amorphous germanium tungsten oxide (W/(Ge+W) = 0.06) by ML-r2SCAN+rVV10 (remark: a learned potential made the glass) → E-modulus 42.3 GPa
a-Ti–C–N (26 at.% Ti, 53 at.% C and 21 at.% N, ρ = 3.254 g/cm³) by ML-r2SCAN+rVV10 (remark: a learned potential made the glass) → E-modulus 471 GPa